Surrogate-model predictions for real and hypothetical materials (not first-principles results):

melt-quenched amorphous AlZrON (43 at.% Al, 1.8 at.% Zr, 29.2 at.% O and 25.9 at.% N) by ML-r²SCAN+rVV10 (remark: a learned potential made the glass) => energy of formation from the elements -2.29 eV per atom
a-Fe-B-Zr-Co (27 at.% B, 15 at.% Zr and 12 at.% Co, balance Fe) by ML-r2SCAN (remark: a learned potential made the glass) => energy of formation from the elements -0.10 eV per atom
melt-quenched amorphous SiB0.449 (1.777 g/cm3) by ML-r²SCAN+rVV10 (remark: a learned potential made the glass) => energy of formation from the elements 0.43 eV per atom
melt-quenched amorphous silicon calcium phosphorus oxide (Si0.88Ca0.09P0.03O1.925) by ML-r²SCAN+rVV10 (remark: a learned potential made the glass) => energy of formation from the elements -2.98 eV per atom